Rough figures, taken from calculations and perturbed at random

With approximate r2SCAN meta-GGA, we obtain for interstitial phosphorus (P_i) diffusion in θ-aluminum(III) oxide in C2/m (net charge +5) (remark: r2SCAN's barrier changed by +0.41 eV from the smaller supercell to the larger, so it may not be converged in the cell's size; In r2SCAN a form with the displaced host atom further from the guest, or the host further rearranged, lies up to 0.6 eV below the lowest compact form) a migration barrier along [0 1 0] of 3.19 eV.